The numbers that follow are not calculations or measurements: all are machine-learned estimates of what the specified method would give. Some random noise has been added.

Applied to the Te-on-Ge substitution located at the Ge(111)/ZrSi2 boundary (remark: an idealized interface), estimated r2SCAN gives the dopant segregation energy as about -2.8 eV.
The estimated r2SCAN data give the solute segregation energy (energy with the dopant at its preferred interface site less that with it in the semiconductor) for an interstitial Fe atom at the interface between YPt2 and Si(110) (remark: an idealized interface) as -2.0 eV.
When the Al-on-Si substitution at the interface of YSi on SiGe(001) (remark: an idealized interface) is treated with estimated r2SCAN, the segregation energy per dopant atom is about -0.95 eV.
Estimated r2SCAN predicts the solute segregation energy (energy with the dopant at its preferred interface site less that with it in the semiconductor) for the B-on-Ge substitution at the interface that Ge(001) forms with Er3Si5 (AlB2 type with ordered vacancies) (remark: an idealized interface) to be -0.7 eV.
Density functional theory with estimated r2SCAN puts the segregation energy (energy change on moving the dopant from inside the semiconductor to its most stable interface site) for an extra Mn atom between lattice sites in the interfacial region of amorphous Al0.7Ca0.3O1.35/SiGe3(001) (remark: an idealized interface; a learned potential made the glass) at about -0.68 eV.
Estimated r2SCAN | a single Pd interstitial in the interfacial region of amorphous Y2Zr2O7/Si3Ge(001) (remark: an idealized interface; a learned potential made the glass) | interface segregation energy (referenced to the dopant inside the semiconductor, negative if the best interface site attracts it) | -0.23 eV
At the estimated r2SCAN level, the interfacial segregation energy for Sb at a site normally held by Si at the interface that SiGe(001) forms with Y2Au (remark: an idealized interface) is -0.65 eV.
In the case of an interstitial Ru atom at the Ge(001) face beneath a layer of Ir (remark: an idealized interface), the dopant segregation energy from estimated r2SCAN is -2.5 eV.
Our estimated r2SCAN estimate of the interfacial dopant segregation energy for an extra B atom between lattice sites sitting between the LaCu2 (relaxed from COD 1524225) film and the Si(001) surface (remark: an idealized interface) is -3.94 eV.
As for an interface between Nb (bcc) and Si(001) containing B on the Si sublattice (remark: an idealized interface), the segregation energy per dopant atom with estimated r2SCAN comes out at about -0.72 eV.
